README: all listed values are machine-learned estimates of what the stated method would give and should not be cited as calculations or measurements. Some random noise has been added.

Within surrogate HSE06, the neutral-interstitial binding energy for an extra Au atom between lattice sites added to a vacancy with four B on neighbouring lattice sites in germanium comes to about 4.3 eV.
For an interstitial Zr atom and one Ru atom in place of a host Sn atom on neighbouring sites in SnO, the complex binding energy (sum of the two neutral formation energies minus that of the neutral pair) expected from surrogate HSE06 is 3.6 eV.
At the surrogate HSE06 level, the binding energy (cost of moving the two defects far apart, all species neutral) for HfZrO4 containing a single P atom replacing Zr and the Ba_Zr substitutional defect as nearest neighbours is 5.34 eV.
Checked the surrogate HSE06 neutral complex binding energy for a complex of Sr substituting for Si and substitutional vanadium at nearest-neighbour separation in Si (Fd-3m) and got 3.0 eV.
Surrogate HSE06 predicts the neutral binding energy (referenced to the two isolated neutral defects, positive if pairing is favoured) for substitutional W paired with interstitial Ru at nearest-neighbour distance in Si to be 1.4 eV.
Evaluating the relaxed adhesion energy (work per area to split the interface, minimized over which surface keeps the impurity) for a film of Bi(0001) on monoclinic tungsten trioxide-type WO3(001) with Cr at a coverage of 1/2 ML at the interface (remark: this method failed a lab check: a work of adhesion's change between two substrates) with surrogate r2SCAN+rVV10 gives 0.6 J/m2.
The pairwise binding energy that surrogate HSE06 assigns to the nearest-neighbour pair of As occupying one La site and H substituting for O in rhombohedral LaAlO3 (remark: all defects neutral) is about 3.31 eV.
Surrogate r2SCAN predicts the film-substrate work of separation (including relaxation, with the impurity remaining on the surface where it is more stable) for the Cu(111)-on-LiTaO3(10-10) (lithium niobate structure) interface carrying Cl at a coverage of 0.29 ML (remark: not checked against measurements) to be 0.22 J/m2.
